# Values estimated by a neural network (not calculations)

- In0.5Ga0.5As/In0.625Al0.375P heterojunction, pseudomorphic on GaAs(001): ML-HSE06 with spin–orbit coupling (remark: this method failed a lab check) conduction band lineup (In0.625Al0.375P measured from In0.5Ga0.5As) 0.65 eV
- Zn0.1875Cd0.5625Mg0.25Te/CdTe heterojunction, pseudomorphic on CdTe(001): ML-HSE06 with spin–orbit coupling (remark: this method failed a lab check) conduction band lineup (CdTe measured from Zn0.1875Cd0.5625Mg0.25Te) -0.28 eV